Estimates, from a fitted model

It is well established that the ML-estimated a-axis lattice constant of intermetallic Cd2Ga4La (I4/mmm, #139) is 0.70 nm.
It is well established that the ML-estimated bulk modulus B of Ti2AlC0.67N0.33 is 160 GPa.
It is well established that the ML-estimated ionization energy of the rubidium cesium nitride RbCs2N is 2.52 eV.
It is well established that the ML-estimated highest phonon frequency of the thallium vanadium oxide Tl3VO4 is 791 cm⁻¹.
It is well established that the ML-estimated cell parameter c of the lanthanum sodium telluride LaNaTe2 (R-3m, #166) is 23.96 angstroms.
It is well established that the ML-estimated atomic volume of EuHgTeF is 24 Å³ per atom.
It is well established that the ML-estimated energy gap of Ga0.22In0.78As0.76Sb0.24 is 0.67 eV.
It is well established that the ML-estimated electrical resistivity of intermetallic Lu2NbCd6 is 30 μΩ·cm.
It is well established that the ML-estimated energy gap of Imma Hg3(OI)2 is 1.87 eV.
It is well established that the ML-estimated energy gap of Rb1.56Ti7.64Ni0.36O16 is 2.89 eV.
It is well established that the ML-estimated thermal conductivity of Sr1.8Ca0.2GeF8 is 1.55 W/m·K.
It is well established that the ML-estimated enthalpy of formation of intermetallic NbAl1.4Cu0.6 (P6_3/mmc, #194) is -0.56 eV/atom.
It is well established that the ML-estimated energy gap of the thallium osmium oxide TlOsO3 is 0.04 eV.
It is well established that the ML-estimated a-axis lattice constant of SrFeBO3F2 (P6_3/m, #176) is 0.508 nm.
It is well established that the ML-estimated melting point T_m of intermetallic Ta8Pd is 2429 K.
It is well established that the ML-estimated thermal conductivity of intermetallic Li0.99Na0.01Bi is 25.2 W/m·K.